{"compound": "TiSb2/BeTe(001)", "method": "ML-r2SCAN", "interface energy [J/m²]": 0.86}